Ba4Sr6Mo5O25 (Pbcm) was studied in ML-r²SCAN, where its effective mass of electrons along the crystallographic c axis equals 4.6 m_e.
Within ML-r2SCAN+U, VMgLiF6 (I-4) is found to have an effective mass of electrons along the crystallographic c axis of 25.8 m_e.
Within ML-r²SCAN, MgSiTeO6 (P-31c) is found to have an effective mass of electrons along the crystallographic c axis of 0.67 m_e.
ScMn2O4 (Imma) was studied in ML-r2SCAN+U, where its effective mass of electrons along the crystallographic c axis equals 2.05 m_e.
Ti3PdS8 (C2) was studied in ML-r2SCAN+rVV10, where its effective mass of electrons along the crystallographic c axis equals 1.57 m_e.
CdSb2S3Cl2 (C2/m) was studied in ML-r2SCAN+rVV10, where its effective mass of electrons along the crystallographic c axis equals 1.45 m_e.
GaCa2CsF8 (R-3m) was studied in ML-r²SCAN, where its effective mass of electrons along the crystallographic c axis equals 0.64 m_e.
Within ML-r2SCAN+rVV10, UPd3Fr2Se6 (Fmmm) is found to have an effective mass of electrons along the crystallographic c axis of 1.36 m_e.
CrLuTe3 (Pnma) was studied in ML-r2SCAN+U, where its effective mass of electrons along the crystallographic c axis equals 1.23 m_e.
SnCo3Ba2Te3Se6 (R3m) was studied in ML-r2SCAN+U, where its effective mass of electrons along the crystallographic c axis equals 1.24 m_e.
Y2O2S (I4/mmm) was studied in ML-r²SCAN, where its effective mass of electrons along the crystallographic c axis equals 2.05 m_e.
Within ML-r2SCAN+rVV10, Fr5Bi3Sb2Pb5F30 (P4/mnc) is found to have an effective mass of electrons along the crystallographic c axis of 1.87 m_e.
MoCaSr2N4 (Pmn21) was studied in ML-r²SCAN, where its effective mass of electrons along the crystallographic c axis equals 1.36 m_e.
BiNd3Cs4S8 (R-3m) was studied in ML-r2SCAN+rVV10, where its effective mass of electrons along the crystallographic c axis equals 0.72 m_e.
Ca4V5Se2O16 (Pm) was studied in ML-r2SCAN+U, where its effective mass of electrons along the crystallographic c axis equals 5.8 m_e.
Within ML-r2SCAN+rVV10, Ba4MgZnTe6 (Pnma) is found to have an effective mass of electrons along the crystallographic c axis of 0.66 m_e.
MnSrS3 (C2221) was studied in ML-r2SCAN+U, where its effective mass of electrons along the crystallographic c axis equals 0.91 m_e.
PbMg3Cl8 (R-3m) was studied in ML-r2SCAN+rVV10, where its effective mass of electrons along the crystallographic c axis equals 4.5 m_e.
Ca2AgLiF6 (R-3) was studied in ML-r²SCAN, where its effective mass of electrons along the crystallographic c axis equals 0.70 m_e.
Fe23MnNa2P2O32 (P-3) was studied in ML-r2SCAN+U, where its effective mass of electrons along the crystallographic c axis equals 8.1 m_e.
CuKC2 (P42/mmc) was studied in ML-r²SCAN, where its effective mass of electrons along the crystallographic c axis equals 0.58 m_e.
Within ML-r2SCAN+U, TaCrMnO6 (P42nm) is found to have an effective mass of electrons along the crystallographic c axis of 1.85 m_e.
Na(H2S)(SeH) (C2/m) was studied in ML-r2SCAN+rVV10, where its effective mass of electrons along the crystallographic c axis equals 0.43 m_e.
Within ML-r2SCAN+rVV10, KNaCa2Br6 (R-3) is found to have an effective mass of electrons along the crystallographic c axis of 0.43 m_e.